Estimated by a model fitted to DFT

[ML-predicted r2SCAN+rVV10] RuAl (110)–BaWO4 (001) (scheelite structure) interface (remark: this method failed a lab check: a work of adhesion's change between two substrates): work of separation = 0.62 J m-2
[ML-predicted r2SCAN+rVV10] Hf (0001)–VC (110) (rock salt structure) interface (remark: this method has passed no lab check, and failed one on pairs that react): work of separation = 5.9 J m-2
[ML-predicted r2SCAN+rVV10] hexagonal Os (10-10)/orthorhombic PtGe (001) interface: work of separation = 3.54 J m-2
[ML-predicted r2SCAN+rVV10] cubic LiTl (100)/cubic Sc4C3 (110) interface (remark: this method failed a lab check: work of separation): work of separation = 1.63 J m-2
[ML-predicted r2SCAN+rVV10] cubic Fe (111)/tetragonal Ta5Si3 (110) interface: work of separation = 4.5 J m-2
[ML-predicted r2SCAN+rVV10] P-4m2 AlInAs2(100) [zincblende (110)] on R-3m RbDyS2(10-14): work of separation = 0.73 J m-2
[ML-predicted r2SCAN+rVV10] cubic ZrRh3 (111)/hexagonal Zr (0001) interface: work of separation = 4.91 J m-2
[ML-predicted r2SCAN+rVV10] tetragonal CuAu (001)/W (100) (Im-3m) interface: work of separation = 4.52 J m-2
[ML-predicted r2SCAN+rVV10] Pm-3m PdCu3(111) on Fm-3m Cu(100): work of separation = 3.37 J m-2
[ML-predicted r2SCAN+rVV10] Fm-3m ZrB12(100) on P42/nmc HfO2(001) (remark: this method failed a lab check: work of separation): work of separation = 2.16 J m-2
[ML-predicted r2SCAN+rVV10] hexagonal TiSe (10-10)/monoclinic ZnWO4 (111) interface (remark: this method failed a lab check: work of separation): work of separation = 0.76 J m-2
[ML-predicted r2SCAN+rVV10] tetragonal FePd (101)/orthorhombic Si2N2O (100) interface (remark: this method failed a lab check: work of separation): work of separation = 2.61 J m-2
[ML-predicted r2SCAN+rVV10] tetragonal La2BiO2 (101)/trigonal ThCu2P2 (10-11) interface (remark: this method failed a lab check: work of separation): work of separation = 1.56 J m-2
[ML-predicted r2SCAN+rVV10] cubic NiAl (110)/orthorhombic FeB (001) interface: work of separation = 2.9 J m-2
[ML-predicted r2SCAN+rVV10] orthorhombic YSi (010)/hexagonal WN (10-10) interface: work of separation = 2.37 J m-2
[ML-predicted r2SCAN+rVV10] Pm-3m FeCo(110) on I4/m Hf5Te4(110): work of separation = 2.25 J m-2
[ML-predicted r2SCAN+rVV10] cubic Ir2P (110)/orthorhombic CoGe2 (201) interface: work of separation = 3.2 J m-2
[ML-predicted r2SCAN+rVV10] trigonal CaMg2Bi2 (0001)/cubic YN (100) interface: work of separation = 0.92 J m-2
[ML-predicted r2SCAN+rVV10] hexagonal NbN (10-10)/cubic AlSb (100) interface (remark: this method failed a lab check: work of separation): work of separation = 1.02 J m-2
[ML-predicted r2SCAN+rVV10] P63/mmc Sr(0001) on Pnma SrH2(001) (remark: this method failed a lab check: work of separation): work of separation = 0.7 J m-2
[ML-predicted r2SCAN+rVV10] cubic V3Sn (100)/orthorhombic Ti2Se (100) interface: work of separation = 3.08 J m-2
[ML-predicted r2SCAN+rVV10] trigonal BeF2 (10-10)/hexagonal Na3Sb (0001) interface: work of separation = 0.74 J m-2
[ML-predicted r2SCAN+rVV10] cubic K2S (111)/hexagonal SrAgP (0001) interface: work of separation = 0.81 J m-2
[ML-predicted r2SCAN+rVV10] I4/m Zr5Te4(100) on I4/mmm Ba2ZrS4(001) (remark: this method failed a lab check: work of separation): work of separation = 0.5 J m-2